# A fitted model's guesses (not calculations)

ML-r2SCAN+rVV10 with HSE06 band edges run on P63/mmc MoS2(0001) on F-43m SiC(110), fit 3 finished: hole barrier from MoS2 into SiC = 1.0 eV
ML-r2SCAN with HSE06 band edges run on La2Si2O7 (lanthanum pyrosilicate) (P-1, #2), B at the Si position (BSi), at the defect's most favorable μ limit (remark: further charges may be stable) finished: defect formation enthalpy with the Fermi energy at midgap = 0.0 eV
ML-r²SCAN run on barium bismuth oxide (Ba6BiO) (R-3, #148) finished: unscreened plasma frequency = 1.3 eV
ML-r²SCAN run on Ta51Ge22B (Pnma, #62) finished: formation energy from the elements = -0.4 eV/atom
ML-RPBE run on aluminum gallium silver telluride (Al3GaAg4Te8) (P-1, #2), (1-10) facet finished: RPBE E_ad(CH3) = 0.8 eV
ML-HSE06 run on Li2SrSnS4 (I-42m), (102) surface, from the bulk band edges finished: E_vac − E_VBM = 6.3 eV
ML-r2SCAN+rVV10 run on Sr2Li2AsP (P-6m2, #187) finished: elastic shear modulus = 36 GPa
ML-r²SCAN run on Bi3Nb/amorphous HfO2 gate stack (remark: a learned potential made the glass; this method failed a lab check) finished: effective work function of the metal on the dielectric = 4.4 eV
ML-HSE06 run on Ti3ScLi6H3F24 (P3_221, #154) finished: electronic dielectric constant = 2.1
ML-r2SCAN+U and HSE06 run on Na2NiInF7 (Pnma) finished: electronic dielectric constant = 2.1
ML-r2SCAN, quasi-harmonic to first order run on Tl3Hf3Li3Cs2F20 (P-31c, #163) finished: r2SCAN-calculated average linear thermal expansivity at T = 300 K = 26 10⁻⁶/K
ML-r²SCAN run on Zr-Pt-Cu compound ZrPtCu (I4mm, #107), (111) facet finished: work function φ = 4.0 eV